According to ML-HSE06 on a learned potential's paths, Mn vacancy migration in hexagonal Mn3SnO8 [#186] (ion charge: 2, path: the easiest) has a diffusion barrier of 2.4 eV.

According to ML-r²SCAN, Se and Pt on each other's sites in trigonal Nb2PtSe6 [#164] (charge: 0) has an energy required to interchange two atoms on nearby lattice sites of 2.6 eV.

According to ML-r²SCAN, a dilute Mn solute in hexagonal zinc metal (Zn) [#194] has a solution energy referenced to the solute's elemental chemical potential of 0.1 eV.

According to ML-r2SCAN+rVV10, IrSb7Te16F48 [P1] has a hole eff. mass of 8 m0.

At the ML-r2SCAN+rVV10 level, monoclinic ZrBr2Cl6 [#15] shows an electron band mass of 4 m0.

According to ML-r2SCAN with hybrid band edges, a-Al0.7Lu0.3S0.91N0.39 on top of 4H-SiC (remark: a learned potential made the glass; this method failed a lab check) has a conduction band offset (Al0.7Lu0.3S0.91N0.39 relative to 4H-SiC) of 0.6 eV.

At the ML-r2SCAN+D3 level, SeS glass (atomic ratio Se:S = 48:52) (remark: a learned potential made the glass) shows a formation energy of 0.1 eV per atom.

At the ML-r²SCAN level, amorphous Sr60Si40 oxide (remark: a learned potential made the glass) shows a formation energy of -3.2 eV per atom.